Output of a DFT surrogate for known or invented materials (not calculations)

a-Ge30Sb16Te54 (at.%); ML-r²SCAN+rVV10 (remark: a learned potential made the glass); mass density (ρ) 5.7 g/cm^3
a-(SiO2)0.684(Al2O3)0.289(B2O3)0.026; ML-r²SCAN+rVV10 (remark: a learned potential made the glass); mass density (ρ) 2.5 g/cm^3
amorphous Fe73B12Y9Cr6; ML-DFT (r2SCAN) (remark: a learned potential made the glass); mass density (ρ) 6.9 g/cm^3
amorphous In81Ga15Al4 oxide; ML-r²SCAN+rVV10 (remark: a learned potential made the glass); mass density (ρ) 6.6 g/cm^3
amorphous Al43Mo36Na21 oxynitride with 25% N; ML-r²SCAN+rVV10 (remark: a learned potential made the glass); mass density (ρ) 4.0 g/cm^3
a-(Al2O3)0.636(Nb2O5)0.234(SiO2)0.131; ML-r²SCAN+rVV10 (remark: a learned potential made the glass); mass density (ρ) 3.7 g/cm^3
a-Ge35As38Se27 (at.%); ML-r²SCAN+rVV10 (remark: a learned potential made the glass); mass density (ρ) 4.8 g/cm^3
a-Si0.84Nb0.16O1.314N0.511; ML-r²SCAN+rVV10 (remark: a learned potential made the glass); mass density (ρ) 3.0 g/cm^3
a-Al0.47Si0.34Ca0.19O0.43N0.764; ML-r²SCAN+rVV10 (remark: a learned potential made the glass); mass density (ρ) 3.0 g/cm^3
a-Si0.67Zr0.19Hf0.14O1.505N0.33; ML-r²SCAN+rVV10 (remark: a learned potential made the glass); mass density (ρ) 3.9 g/cm^3
amorphous Si56Sn27B17 oxide; ML-r²SCAN+rVV10 (remark: a learned potential made the glass); mass density (ρ) 3.2 g/cm^3
Zn23.4Sn11Ga8.1O57.5 glass; ML-r²SCAN+rVV10 (remark: a learned potential made the glass); mass density (ρ) 5.9 g/cm^3
Fe86Cr6P8 metallic glass (at.%); ML-DFT (r2SCAN) (remark: a learned potential made the glass); mass density (ρ) 7.4 g/cm^3
amorphous Fe74B20Ta6; ML-DFT (r2SCAN) (remark: a learned potential made the glass); mass density (ρ) 8.3 g/cm^3
amorphous W61In39 oxide; ML-r²SCAN+rVV10 (remark: a learned potential made the glass); mass density (ρ) 6.2 g/cm^3
a-Ti0.79Al0.15Ca0.06O0.641N0.816; ML-r²SCAN+rVV10 (remark: a learned potential made the glass); mass density (ρ) 4.0 g/cm^3
a-Ge33As3Se64 (at.%); ML-r²SCAN+rVV10 (remark: a learned potential made the glass); mass density (ρ) 4.2 g/cm^3
amorphous Ti57Hf43 oxide; ML-r²SCAN+rVV10 (remark: a learned potential made the glass); mass density (ρ) 6.5 g/cm^3
amorphous Ta85Zr15 oxide; ML-r²SCAN+rVV10 (remark: a learned potential made the glass); mass density (ρ) 7.3 g/cm^3
amorphous Sb60Ge10Ta19S11; ML-r²SCAN+rVV10 (remark: a learned potential made the glass); mass density (ρ) 7.2 g/cm^3
amorphous Al55Si34La11 oxynitride with 50% N; ML-r²SCAN+rVV10 (remark: a learned potential made the glass); mass density (ρ) 3.6 g/cm^3
amorphous Te50Ti37Zn13 oxide; ML-r²SCAN+rVV10 (remark: a learned potential made the glass); mass density (ρ) 5.0 g/cm^3
a-In9Te39Se52 (at.%); ML-r²SCAN+rVV10 (remark: a learned potential made the glass); mass density (ρ) 5.2 g/cm^3
a-Ge0.74Lu0.26O1.528N0.228; ML-r²SCAN+rVV10 (remark: a learned potential made the glass); mass density (ρ) 5.7 g/cm^3